Within ML-r²SCAN+rVV10 with HSE06 band edges, R-3m SrCN2(01-12) on F-43m InP(110) is found to have an E_v(SrCN₂) - E_v(InP) of -1.5 eV.
Within ML-r²SCAN+D3, glassy SiAsTeS (atomic ratio Si:As:Te:S = 12:14:22:52) (remark: a learned potential made the glass) is found to have a predicted band gap (tail states excluded) of 1.6 eV.
the interface between nickel monoaluminide (110) and Al-terminated γ-LiAlO2-structured lithium aluminate (101) was studied in ML-r²SCAN+rVV10 (remark: this method failed a lab check), where its work of separation (WoS) equals 1.5 J/m².
Within ML-HSE06 on a learned potential's paths, Se migration by the vacancy mechanism in SnSe [Pnma] (charge: -2, path: the easiest) is found to have an E_mig of 0.6 eV.
the Gd₄NiZr₂O₁₂(010) surface [P1̄, no. 2] was studied in an ML model of the study of adsorption in HSE06+D4 (starting from r²SCAN+rVV10's structures), where its CO adsorption energy (HSE06+D4) equals -1.3 eV.
IrMnO₄ [Pm, no. 6] was studied in ML-r²SCAN, where its shear modulus of elasticity equals 96 GPa.
KCa₅CrIn₂Te₈ [P1, no. 1] was studied in ML-r²SCAN, where its K_0 equals 31 GPa.
Within ML-r²SCAN+rVV10 with HSE06 band edges, the vanadium disulfide–ML platinum ditelluride interface (remark: this method failed a lab check) is found to have an n-SBH of 0.9 eV.
Within ML-r²SCAN+rVV10, glassy Si–Zr–Ti–Al–O (13.9 at.% Si, 13.5 at.% Zr, 3.4 at.% Ti, 3 at.% Al and 66.2 at.% O) (remark: a learned potential made the glass) is found to have a modulus of elasticity in tension of 93 GPa.
glassy Zn–La–O–N (36.9 at.% Zn, 11.6 at.% La, 45.8 at.% O and 5.7 at.% N) was studied in ML-r²SCAN with HSE06's shift (remark: a learned potential made the glass; this method failed a lab check), where its predicted Tauc optical gap equals 2.7 eV.
Within ML-HSE06 with spin–orbit coupling, an InGaAs (50% In)/Al₀.₇₅Ga₀.₂₅As₀.₆₈₇₅P₀.₃₁₂₅ heterostructure on InP(001) (remark: this method failed a lab check) is found to have an E_c(Al₀.₇₅Ga₀.₂₅As₀.₆₈₇₅P₀.₃₁₂₅) - E_c(In₀.₅Ga₀.₅As) of 0.5 eV.
Within ML-r²SCAN with HSE06 band edges, TiCr₂ on an In₂AsP (001) substrate (remark: this method failed a lab check) is found to have an n-SBH of 0.0 eV.
Within ML-HSE06 with spin–orbit coupling, In0.5Ga0.5P/AlAs on InP(001) (remark: this method failed a lab check) is found to have an E_c(AlAs) - E_c(In₀.₅Ga₀.₅P) of 0.1 eV.
trifluoroarsine [Pna2₁, no. 33] was studied in ML-r²SCAN+rVV10, where its conduction-band effective mass equals 1.8 m0.
tetragonal ruthenium dioxide (110)/tetragonal AlInAs₂ (001) [zincblende (100)] was studied in ML-r²SCAN+rVV10 with HSE06 band edges (remark: this method failed a lab check), where its n-SBH equals 1.0 eV.
Within ML-r²SCAN, Ba₂B₂Si₃ [P2/m, no. 10] is found to have a plasma frequency of 2.4 eV.